A fitted model's guesses (not calculations)

Crystal, Symmetry, System, Theory, Surface energy [J/m2]
Rb3MnF5, I4/mcm, (101) surface, ML-DFT (r2SCAN), 0.32
TmMoO4F, P21/c, (110) surface, ML-DFT (r2SCAN), 0.62
BaTbPt(001) surface, I4/mmm, -, ML-DFT (r2SCAN), 0.21
ZnScAlGeN4(121) surface, I-4, -, ML-DFT (r2SCAN), 2.10
TaIr2Te2(110) surface, Pbam, -, ML-DFT (r2SCAN), 0.13
Y2ZnCu2, P21/c, (10-2) surface, ML-DFT (r2SCAN), 1.23
WMn2Fe2Ge, Amm2, (013) surface, ML-DFT (r2SCAN), 2.02
SBT(110) surface, C2/m, -, ML-r²SCAN+rVV10, 1.17